Approximate values from a learned model (not simulated directly):

When Y4MgMn3O12 in P-1 is calculated with ML-r²SCAN+U, the electron effective mass is 1.30 electron masses.
When the SrF2(111)/Re(0001) interface is calculated with ML-r²SCAN+rVV10 (remark: this method failed a lab check), the work of separation is 0.55 J/m².
We ran ML-r2SCAN meta-GGA on Ba3TaAs3O in Pnma and found that its hole mass is 1.03 m_e.
We ran ML-r2SCAN meta-GGA on amorphous Zr0.75Li0.18B0.07Ox (remark: a learned potential made the glass) and found that its static dielectric constant is 20.9.